README: all listed values are machine-learned estimates of what the stated method would give and should not be cited as calculations or measurements. Some random noise has been added.

If you need the binding energy (neutral pair from neutral constituents, > 0 is attractive) for a nearest-neighbor Zn<sub>i</sub>–v<sub>Ti</sub> pair in tetragonal STO, estimated HSE06 hybrid DFT gives about 8.7 eV.
The entry for substitutional S located at the Si(111)/LaOs2 boundary (remark: an idealized interface) records the estimated r2SCAN meta-GGA interface segregation energy (referenced to the dopant inside the semiconductor, negative if the best interface site attracts it) as -2.78 eV.
For a system consisting of interstitial Al next to interstitial Pt in CaF2 (Fm-3m), the estimated HSE06 hybrid DFT binding energy (positive if they attract) (between neutral defects) is 1.40 eV.
The estimated r2SCAN meta-GGA bulk-to-interface segregation energy for one B atom in an interstitial position at the junction of PtSi and Ge(110) (remark: an idealized interface) is -2.36 eV.
The estimated HSE06 hybrid DFT number for the binding energy (energy cost of separating the pair) for neutral defects of the (F(O) + Ge(Sn)) complex in tetragonal SnO is 0.3 eV.
The estimated HSE06 hybrid DFT functional places the binding energy (positive if they attract) (between neutral defects) for Cr on Ge's site next to Nb on Ge's site in diamond-cubic Ge (Fd-3m) at 2.0 eV.
We report the estimated HSE06 hybrid DFT E_bind (positive means attraction) for neutral pair from neutral constituents for Ni on Si's site next to interstitial F in diamond cubic Si (Fd-3m) as 1.25 eV.
